# ML estimates for real and hypothetical materials (not first-principles results)

Task: estimate the ML-r2SCAN+rVV10 result for RbLi2Bi3Se6 (P21/m).
Answer: formation energy from the elements -0.8 eV/atom